crystal  symmetry  method  result
rhombohedral Cd₄ZnS₅ (112̄0) surface  R3m  ML-r2SCAN  VBM depth below vacuum 6.26 eV
orthorhombic Li₂MgCrRe₂Al₆P₁₂  Cmc2₁  ML-r2SCAN  average lattice thermal conductivity κ_L at 300 K without isotope scattering (Boltzmann transport equation, r2SCAN) 6.4 W m⁻¹ K⁻¹